## P-4m2 InGaP2(100) [zincblende (110)] on P-43m Cu3VSe4(110)
ML-r2SCAN+rVV10 with HSE06 band edges results
valence offset (film less substrate): -0.07 eV

## BeAg2VS4 [I222]
ML-hybrid DFT (HSE06) results
estimated band gap: 0.84 eV